Values estimated by a neural network for real and hypothetical materials (not simulated directly)

Calculations on S5Zn3Zr in Pmc2_1 with ML-r²SCAN+rVV10 yield an electron band mass of 0.8 m₀. Calculations on LiPO3 (lithium metaphosphate) in P2_1/c (carriers: electrons) with ML-HSE06 with spin-orbit coupling where it matters, over all directions yield an electron band mass of 0.6 m₀.